## (10-1)-oriented Ac14Cd7O31SnSr surface (#2)
ML-r2SCAN meta-GGA results
valence band maximum below the vacuum level: 4.33 eV

## (0001)-oriented Bi2Cl6Cs3F3 surface (#164)
ML-r2SCAN meta-GGA results
valence band maximum below the vacuum level: 6.51 eV

## cesium hexafluorozirconate (Cs2ZrF6) (#2), (1-20) facet
ML-r²SCAN+rVV10 results
valence band maximum below the vacuum level: 8.16 eV

## K2ScAl9C2Se12 (P-4m2), (112) surface
ML-r2SCAN meta-GGA results
valence band maximum below the vacuum level: 5.47 eV

## BaMg2P2 (P-3m1), (01-11) surface
ML-r2SCAN meta-GGA results
valence band maximum below the vacuum level: 3.75 eV

## Ca4AsS2Cl (I4/mmm), (100) surface
ML-r²SCAN+rVV10 results
valence band maximum below the vacuum level: 3.96 eV

## SrCa2P2 (P-3m1), (11-20) surface
ML-r2SCAN meta-GGA results
valence band maximum below the vacuum level: 3.66 eV

## (111)-oriented N6Ti3W surface (#206)
ML-r2SCAN meta-GGA results
valence band maximum below the vacuum level: 5.79 eV

## Pb2HfO4 (P42/mbc), (110) surface
ML-r2SCAN meta-GGA results
valence band maximum below the vacuum level: 4.87 eV

## Zn3TiSn2N6 (Pna21), (100) surface
ML-r2SCAN meta-GGA results
valence band maximum below the vacuum level: 5.35 eV

## LaAgBiSb3O11 (P23), (211) surface
ML-r²SCAN+rVV10 results
valence band maximum below the vacuum level: 5.52 eV

## mercuric telluride (HgTe) (#84), (121) facet
ML-r²SCAN+rVV10 results
valence band maximum below the vacuum level: 5.30 eV